{"formula": "tetragonal Mg-Zn-Ag-Au compound Mg6Zn2AgAu6", "sg": "No. 127", "xc": "ML-r2SCAN", "ΔHf [eV per atom]": -0.46}
{"formula": "monolayer MoSe2 on ZrSiTe", "xc": "ML-r2SCAN+rVV10 with HSE06 band edges", "remark": "this method failed a lab check", "n-type SBH [eV]": 1.16}
{"formula": "trigonal Ba-Ir compound Ba2Ir (10-12) surface", "sg": "No. 164", "xc": "ML-r2SCAN", "work function [eV]": 2.25}
{"formula": "tetragonal Li2MgZrO4 (lithium magnesium zirconium oxide)", "sg": "No. 121", "case": "v_O^{×}, O-rich", "xc": "ML-r2SCAN", "energy of formation [eV]": 6.82}
{"formula": "amorphous As30Al15S23Te32", "xc": "ML-r2SCAN+rVV10", "remark": "a learned potential made the glass", "Young's modulus [GPa]": 24.0}
{"formula": "monoclinic CaLaAuTe3 (calcium lanthanum gold telluride)", "sg": "No. 11", "xc": "ML-r2SCAN+rVV10", "conduction-band effective mass [m₀]": 0.37}
{"formula": "monoclinic Na2PtH2F8 (10-1) surface", "sg": "No. 12", "case": "from the bulk band edges", "xc": "ML-HSE06", "E_vac − E_VBM [eV]": 9.29}
{"formula": "monoclinic FeTh2S5 (iron thorium sulfide)", "sg": "No. 15", "case": "Cl_S", "xc": "ML-r2SCAN with HSE06 band edges", "remark": "further charges may be stable", "(+/0) defect level above the top of the valence band [eV]": 2.01}
{"formula": "monoclinic Ba2Hf3Se8 (barium hafnium selenide)", "sg": "No. 4", "xc": "ML-r2SCAN+rVV10", "remark": "without LO-TO splitting", "top zone-centre optical mode [cm^-1]": 239}
{"formula": "tetragonal Hf3O4Te2", "sg": "No. 139", "case": "v_O^{×}, O-rich", "xc": "ML-r2SCAN", "energy of formation [eV]": 6.10}
{"formula": "orthorhombic Cs-Zr compound CsZr7", "sg": "No. 57", "xc": "ML-HSE06", "predicted band-gap energy [eV]": 0.00}
{"formula": "glassy Si20.5Ti8.5Al2.7La2.4O65.8", "xc": "ML-r2SCAN+rVV10", "remark": "a learned potential made the glass", "energy of formation [eV per atom]": -3.11}
{"formula": "alpha-W", "case": "dilute Te solute", "xc": "ML-r2SCAN", "ΔH_sol (elemental solute reference) [eV]": 3.34}
{"formula": "monoclinic Ca2GaSbN4", "sg": "No. 7", "xc": "ML-r2SCAN", "optical dielectric constant calculated with r2SCAN": 5.24}
{"formula": "trigonal NaY2AgO4 (sodium yttrium silver oxide)", "sg": "No. 164", "xc": "ML-r2SCAN+rVV10", "ΔHf [eV per atom]": -2.81}
{"formula": "film of Ti3Pd5 on AlGaN2(10-10)", "xc": "ML-r2SCAN with HSE06 band edges", "remark": "this method failed a lab check", "n-type SBH [eV]": 1.39}
{"formula": "orthorhombic Ti3O3N2", "sg": "No. 36", "xc": "ML-r2SCAN", "remark": "without LO-TO splitting", "top zone-centre optical mode [cm^-1]": 825}
{"formula": "amorphous Ca60Al40 oxide", "xc": "ML-r2SCAN with HSE06's shift", "remark": "a learned potential made the glass; this method failed a lab check", "predicted Tauc gap [eV]": 5.05}
{"formula": "orthorhombic Ca2SnGeN4", "sg": "No. 31", "case": "Ni_Ca", "xc": "ML-HSE06", "remark": "further charges may be stable", "(0/-) defect level above the top of the valence band [eV]": 2.08}
{"formula": "orthorhombic GdTaO3 (gadolinium tantalum oxide)", "sg": "No. 38", "case": "v_Gd^{×}, Gd-rich", "xc": "ML-r2SCAN", "energy of formation [eV]": 4.53}
{"formula": "hexagonal CsNdS2 (cesium neodymium sulfide)", "sg": "No. 194", "xc": "ML-HSE06, on the structure from r2SCANh", "ε∞ (HSE06)": 4.49}
{"formula": "tetragonal Cu6BeFe2Sn3S12 (110) surface", "sg": "No. 82", "xc": "ML-r2SCAN", "surface energy γ [J/m2]": 0.55}
{"formula": "orthorhombic La-Rh-Cu compound La2RhCu3", "sg": "No. 25", "xc": "ML-r2SCAN", "predicted band-gap energy [eV]": 0.00}
{"formula": "Ir(111) on corundum-type In2O3(11−20)", "xc": "ML-r2SCAN+rVV10 with HSE06 band edges", "n-type SBH [eV]": -0.07}